Estimated by a model fitted to DFT

## film of NiAl (110) on Ta-terminated TaN (0001) (tungsten carbide type)
surrogate r2SCAN+rVV10 results
remark: this method has passed no lab check, and failed one on pairs that react
separation work: 4.71 J/m²